{"formula": "RbCaF₃ (100)/Ba₂TiO₄ (010) stack", "xc": "ML-r²SCAN+rVV10 with HSE06 band edges", "conduction band offset of RbCaF₃ with respect to Ba₂TiO₄ [eV]": -0.18}